Rough figures, taken from calculations and perturbed at random

Within approximate DFT-HSE06, N on O's site next to N on O's site in wurtzite ZnO [P63mc] is found to have a binding energy (positive if they attract) (N_O(+1) + N_O(+1) → N_O–N_O(+2)) of 3.8 eV.
A N–Ga defect pair (N_O–Ga_i) in β-gallium sesquioxide was studied in approximate DFT-HSE06, where its binding energy (positive if they attract) (between neutral defects) equals 2.71 eV.
A Sc–vacancy defect pair (Sc_Si–Va_Si) in 4H-carborundum was studied in approximate DFT-HSE06 (remark: Sc_Si–v_Si(-2) can rearrange into a lower defect; Sc_Si–v_Si(-3) can rearrange into a lower defect; Sc_Si–v_Si can rearrange into a lower defect), where its transition level below conduction band (-2/-3) equals 0.87 eV.
Within approximate DFT-HSE06, a N–Y defect pair (N_O–Y_Hf) in monoclinic hafnium(IV) oxide [P2_1/c] is found to have a transition level above valence band (+4/+3) of 0.99 eV.
Within approximate DFT-HSE06, In on Ga's site next to P on N's site in wurtzite GaN [P63mc] is found to have a transition level below conduction band (+1/0) of 3.23 eV.
A Ge–Sn defect pair (Ge_Si–Sn_Si) in alpha-quartz silicon(IV) oxide [P3_221] was studied in approximate DFT-HSE06, where its binding energy (positive if they attract) (Ge_Si(0) + Sn_Si(0) → Ge_Si–Sn_Si(0)) equals -0.37 eV.
Within approximate DFT-HSE06, an Y–H defect pair (Y_Al–H_i) in wurtzite aluminium nitride is found to have a binding energy (positive if they attract) (Fermi level at the valence band's top) of 0.68 eV.
A Sr–Sr defect pair (Sr_Hf–Sr_Hf) in ordered Hf0.5Zr0.5O2 [Pc] (chemically ordered alloy) was studied in approximate DFT-HSE06 (remark: the host may rearrange around Sr_Hf–Sr_Hf(+1); a lower state of Sr_Hf–Sr_Hf(+1) may be missing; the host may rearrange around Sr_Hf–Sr_Hf(0)), where its transition level above valence band (+1/0) equals 0.5 eV.
A Si–vacancy defect pair (Si_Zr–Va_O) in monoclinic zirconium(IV) oxide [P2_1/c] was studied in approximate DFT-HSE06, where its binding energy (positive if they attract) (Si_Zr(0) + v_O(+2) → Si_Zr–v_O(+2)) equals 0.79 eV.
Within approximate DFT-HSE06, a P–P defect pair (P_C–P_C) in cubic diamond (carbon) (remark: P_C–P_C(-1) has rearranged away from the named sites; the host may rearrange around P_C–P_C(-1); P_C–P_C(-2) has rearranged away from the named sites; the host may rearrange around P_C–P_C(-2)) is found to have a transition level above valence band (-1/-2) of 5.03 eV.
A B–Na defect pair (B_Mg–Na_Mg) in magnesium monoxide [Fm-3m] was studied in approximate DFT-HSE06, where its transition level above valence band (+1/0) equals 0.18 eV.
A calcium divacancy (Va_Ca–Va_Ca) in fluorite calcium difluoride was studied in approximate DFT-HSE06 (remark: the host may rearrange around v_Ca–v_Ca(0); the host may rearrange around v_Ca–v_Ca(-1)), where its transition level below conduction band (0/-1) equals 7.51 eV.
Mg on Ga's site next to Se on As's site in zinc-blende GaAs [F-43m] was studied in approximate DFT-HSE06, where its binding energy (positive if they attract) (Mg_Ga(-1) + Se_As(+1) → Mg_Ga–Se_As(0)) equals 0.64 eV.
Within approximate DFT-HSE06, Al on Si's site next to interstitial H in beta-Si3N4 [P63/m] is found to have a binding energy (positive if they attract) (Fermi level at the valence band's top) of 0.44 eV.
Within approximate DFT-HSE06, Sn on Si's site next to interstitial Si in diamond cubic Si [Fd-3m] is found to have a binding energy (positive if they attract) (Sn_Si(0) + Si_i(+2) → Sn_Si–Si_i(+2)) of 0.37 eV.
A N–Zr defect pair (N_O–Zr_Sc) in cubic scandium sesquioxide [Ia-3] was studied in approximate DFT-HSE06, where its binding energy (positive if they attract) (between neutral defects) equals 3.58 eV.
Li on Zn's site next to interstitial H in zinc-blende ZnSe [F-43m] was studied in approximate DFT-HSE06, where its binding energy (positive if they attract) (Li_Zn(-1) + H_i(-1) → Li_Zn–H_i(-2)) equals -0.15 eV.
A F–F defect pair (F_O–F_O) in hafnium(IV) silicate [I4_1/amd] was studied in approximate DFT-HSE06 (remark: the host may rearrange around F_O–F_O(-2); the host may rearrange around F_O(-1)), where its binding energy (positive if they attract) (F_O(-1) + F_O(-1) → F_O–F_O(-2)) equals -0.4 eV.
Within approximate DFT-HSE06, a vacancy of Be next to a vacancy of Be in wurtzite BeO [P63mc] (remark: v_Be–v_Be(-3) may not be converged; v_Be–v_Be(-4) may not be converged; v_Be–v_Be can rearrange into a lower defect) is found to have a transition level above valence band (-3/-4) of 4.27 eV.
Within approximate DFT-HSE06, Cd on Ga's site next to Mg on Ga's site in zinc-blende GaP [F-43m] is found to have a binding energy (positive if they attract) (Cd_Ga(-1) + Mg_Ga(-1) + h⁺ → Cd_Ga–Mg_Ga(-1)) of 0.4 eV.
A C–vacancy defect pair (C_Al–Va_Al) in alpha-aluminum(III) oxide was studied in approximate DFT-HSE06 (remark: v_Al can rearrange into a lower defect), where its binding energy (positive if they attract) (between neutral defects) equals 5.65 eV.
Within approximate DFT-HSE06, Si on Sb's site next to Si on Sb's site in zinc-blende GaSb [F-43m] is found to have a binding energy (positive if they attract) (Si_Sb(-1) + Si_Sb(-1) → Si_Sb–Si_Sb(-2)) of -0.45 eV.
Within approximate DFT-HSE06, a F–vacancy defect pair (F_O–Va_La) in A-type lanthanum sesquioxide (remark: the host may rearrange around F_O–v_La(0); F_O–v_La can rearrange into a lower defect) is found to have a transition level above valence band (0/-2) of 1.54 eV.
A vacancy–H defect pair (Va_Zr–H_i) in zircon (ZrSiO4) was studied in approximate DFT-HSE06 (remark: the host may rearrange around v_Zr–H_i(+1); the host may rearrange around v_Zr(0)), where its binding energy (positive if they attract) (v_Zr(0) + H_i(+1) → v_Zr–H_i(+1)) equals 1.59 eV.
An In–In defect pair (In_Cd–In_Cd) in zinc-blende cadmium(II) telluride [F-43m] was studied in approximate DFT-HSE06, where its binding energy (positive if they attract) (Fermi level at the valence band's top) equals -0.37 eV.